Bi2Y (P-3, #147) by ML-r²SCAN -> estimated energy band gap 0.00 eV
Al8Ca3Sc (R3m, #160) by ML-r²SCAN -> estimated energy band gap 0.00 eV
AgAlSc3Zr3 (Imm2, #44) by ML-r²SCAN -> estimated energy band gap 0.00 eV
CdInZn (Fmmm, #69) by ML-r²SCAN -> estimated energy band gap 0.00 eV
Br8C12KSc8Ta8 (P-3m1, #164) by ML-r2SCAN+D4 -> estimated energy band gap 0.00 eV
C3Nb2Y4Zn3 (C2/c, #15) by ML-r²SCAN -> estimated energy band gap 0.00 eV
BiBr6KNa2 (R3, #146) by ML-r2SCAN+rVV10 -> estimated energy band gap 4.00 eV
C20H14CdN16S2 (P-1, #2) by ML-r2SCAN+rVV10 -> estimated energy band gap 2.84 eV